Estimated by a model fitted to DFT

Ru$_{2}$Si (100) on top of iron platinum (101)
functional: surrogate r²SCAN+rVV10
work of separation: 3.7 J/m2

scandium trialuminide (111) on top of potassium sulfide (111)
functional: surrogate r²SCAN+rVV10
remark: this method failed a lab check: work of separation
work of separation: 0.4 J/m2

barium zinc oxysulfide (010) on top of Gd$_{3}$BiO$_{3}$ (100)
functional: surrogate r²SCAN+rVV10
work of separation: 1.1 J/m2

ruthenium (10$\bar{1}$1) on top of magnesium silicide (110)
functional: surrogate r²SCAN+rVV10
remark: this method failed a lab check: work of separation
work of separation: 3.4 J/m2